Zr3GeO8 (space group P2/m)
functional: ML-hybrid DFT (HSE06)
remark: without LO-TO splitting
maximum zone-center phonon frequency (no LO-TO splitting): 791 cm-1

Sr4Co2O7 (space group P2_1/c)
functional: ML-DFT (r2SCAN)
remark: without LO-TO splitting
maximum zone-center phonon frequency (no LO-TO splitting): 646 cm-1

CaCr3SiP13 (space group F-43m)
functional: ML-DFT (r2SCAN)
remark: without LO-TO splitting
maximum zone-center phonon frequency (no LO-TO splitting): 507 cm-1

C26H38N4O8P2 (space group P-1)
functional: ML-DFT (r2SCAN)
remark: without LO-TO splitting
maximum zone-center phonon frequency (no LO-TO splitting): 3234 cm-1

Ba2Be2Al2O7 (space group R-3m)
functional: ML-r²SCAN+rVV10
remark: without LO-TO splitting
maximum zone-center phonon frequency (no LO-TO splitting): 1032 cm-1

Rb3TiF7 (space group R3m)
functional: ML-DFT (r2SCAN)
remark: without LO-TO splitting
maximum zone-center phonon frequency (no LO-TO splitting): 616 cm-1

V2Cl3F (space group C2/m)
functional: ML-r²SCAN+U
remark: without LO-TO splitting
maximum zone-center phonon frequency (no LO-TO splitting): 379 cm-1

LaBiS3 (space group P2_1/m)
functional: ML-DFT (r2SCAN)
remark: without LO-TO splitting
maximum zone-center phonon frequency (no LO-TO splitting): 302 cm-1

AgYOCl2 (space group Cmcm)
functional: ML-DFT (r2SCAN)
remark: without LO-TO splitting
maximum zone-center phonon frequency (no LO-TO splitting): 560 cm-1

V2Pd6Cu (space group Fmmm)
functional: ML-DFT (r2SCAN)
remark: without LO-TO splitting
maximum zone-center phonon frequency (no LO-TO splitting): 253 cm-1

RuSbIn (space group Pmn2_1)
functional: ML-DFT (r2SCAN)
remark: without LO-TO splitting
maximum zone-center phonon frequency (no LO-TO splitting): 239 cm-1

YBi(BO3)2 (space group Pmn21)
functional: ML-r²SCAN+U
remark: without LO-TO splitting
maximum zone-center phonon frequency (no LO-TO splitting): 1375 cm-1

La3Cu3P4 (space group I-43d)
functional: ML-HSEsol
remark: without LO-TO splitting
maximum zone-center phonon frequency (no LO-TO splitting): 287 cm-1

Ac(CH3ON)2(HCO2)3 (space group C2)
functional: ML-DFT (r2SCAN)
remark: without LO-TO splitting
maximum zone-center phonon frequency (no LO-TO splitting): 3554 cm-1

RbBaYWO6 (space group F-43m)
functional: ML-DFT (r2SCAN)
remark: without LO-TO splitting
maximum zone-center phonon frequency (no LO-TO splitting): 850 cm-1

Rb2Pt12O25 (space group P1)
functional: ML-hybrid DFT (HSE06)
remark: without LO-TO splitting
maximum zone-center phonon frequency (no LO-TO splitting): 753 cm-1

YAu2Cu9 (space group P6_3/mmc)
functional: ML-DFT (r2SCAN)
remark: without LO-TO splitting
maximum zone-center phonon frequency (no LO-TO splitting): 276 cm-1

RbSm3F10 (space group Fm-3m)
functional: ML-DFT (r2SCAN)
remark: without LO-TO splitting
maximum zone-center phonon frequency (no LO-TO splitting): 482 cm-1

Na3Sb (space group P6_3mc)
functional: ML-r²SCAN+rVV10
remark: without LO-TO splitting
maximum zone-center phonon frequency (no LO-TO splitting): 186 cm-1

SrMo2O6 (space group Fm-3m)
functional: ML-DFT (r2SCAN)
remark: without LO-TO splitting
maximum zone-center phonon frequency (no LO-TO splitting): 741 cm-1

NbCoGe (space group Pnma)
functional: ML-DFT (r2SCAN)
remark: without LO-TO splitting
maximum zone-center phonon frequency (no LO-TO splitting): 315 cm-1

Cu3MnSe2S2 (space group C2)
functional: ML-DFT (r2SCAN)
remark: without LO-TO splitting
maximum zone-center phonon frequency (no LO-TO splitting): 333 cm-1

SnNb3(AsO4)6 (space group R3)
functional: ML-PBEsol+U
remark: without LO-TO splitting
maximum zone-center phonon frequency (no LO-TO splitting): 1006 cm-1

Ba2La2AlBS8 (space group P2_1/m)
functional: ML-r²SCANh
remark: without LO-TO splitting
maximum zone-center phonon frequency (no LO-TO splitting): 725 cm-1

Zn4Co6O12S (space group C2)
functional: ML-DFT (r2SCAN)
remark: without LO-TO splitting
maximum zone-center phonon frequency (no LO-TO splitting): 675 cm-1

MgBe3SiN4 (space group P3m1)
functional: ML-DFT (r2SCAN)
remark: without LO-TO splitting
maximum zone-center phonon frequency (no LO-TO splitting): 995 cm-1

Ta2RuOsSb2 (space group P-4m2)
functional: ML-DFT (r2SCAN)
remark: without LO-TO splitting
maximum zone-center phonon frequency (no LO-TO splitting): 234 cm-1

Mn3Cr2O8 (space group C2/m)
functional: ML-r²SCAN+U
remark: without LO-TO splitting
maximum zone-center phonon frequency (no LO-TO splitting): 701 cm-1

Bi13Gd3O24 (space group C2)
functional: ML-DFT (r2SCAN)
remark: without LO-TO splitting
maximum zone-center phonon frequency (no LO-TO splitting): 632 cm-1

Sn2Se3 (space group P21/m)
functional: ML-r²SCAN+rVV10
remark: without LO-TO splitting
maximum zone-center phonon frequency (no LO-TO splitting): 215 cm-1

Zn2(PO4)(OH) (space group P63/mmc)
functional: ML-DFT (r2SCAN)
remark: without LO-TO splitting
maximum zone-center phonon frequency (no LO-TO splitting): 3576 cm-1

MgCdSn2As4 (space group I-4)
functional: ML-r²SCAN+rVV10
remark: without LO-TO splitting
maximum zone-center phonon frequency (no LO-TO splitting): 292 cm-1